Surrogate-model predictions for possibly hypothetical materials (not first-principles results).

BPd$_2$Rh$_4$Ti$_2$ (I4/mmm, tetragonal) | ML-DFT (r2SCAN) | speed of longitudinal sound waves: 6.0 km s⁻¹
Cr$_5$Ru$_7$ (Cmmm, orthorhombic) | ML-DFT (r2SCAN) | speed of longitudinal sound waves: 6.0 km s⁻¹
Ga$_{21}$Ho$_7$NpPt$_2$Si$_3$ (Pmn2$_1$, orthorhombic) | ML-DFT (r2SCAN) | speed of longitudinal sound waves: 4.4 km s⁻¹
La$_8$S$_3$Sb$_4$ (C2/m, monoclinic) | ML-r²SCAN+rVV10 | speed of longitudinal sound waves: 4.3 km s⁻¹
Al$_3$Ga$_6$MnNb$_3$Zr$_3$ (P4/mbm, tetragonal) | ML-DFT (r2SCAN) | speed of longitudinal sound waves: 6.1 km s⁻¹
C$_{10}$H$_9$BrFNO$_2$ (P2$_1$, monoclinic) | ML-r²SCAN+rVV10 | speed of longitudinal sound waves: 3.3 km s⁻¹
Ga3Ag2SnPd (P-4m2) | ML-DFT (r2SCAN) | speed of longitudinal sound waves: 3.7 km s⁻¹
P$_3$Pr$_4$ (I$\bar{4}$3d, cubic) | ML-r²SCAN+rVV10 | speed of longitudinal sound waves: 4.6 km s⁻¹
ordered Mg$_{0.5}$Cd$_{0.5}$Pd$_3$ (Ama2, orthorhombic) | ML-DFT (r2SCAN) | speed of longitudinal sound waves: 4.4 km s⁻¹
SrLa2YPd3Rh2 (Amm2) | ML-DFT (r2SCAN) | speed of longitudinal sound waves: 3.8 km s⁻¹
BaGeO$_4$Sr (P2$_1$2$_1$2$_1$, orthorhombic) | ML-r²SCAN+U | speed of longitudinal sound waves: 5.0 km s⁻¹
AgLaMgS$_2$Se (Cmcm, orthorhombic) | ML-r²SCAN+rVV10 | speed of longitudinal sound waves: 4.1 km s⁻¹
Ca3Ir4Ga4 (I-43m) | ML-DFT (r2SCAN) | speed of longitudinal sound waves: 4.4 km s⁻¹
Al$_2$BiHf$_5$ (I4/mcm, tetragonal) | ML-DFT (r2SCAN) | speed of longitudinal sound waves: 4.1 km s⁻¹
Ra2Sr2P2O (I4/mmm) | ML-r²SCAN+rVV10 | speed of longitudinal sound waves: 4.0 km s⁻¹
BaSr4Au2N4 (Cm) | ML-DFT (r2SCAN) | speed of longitudinal sound waves: 3.8 km s⁻¹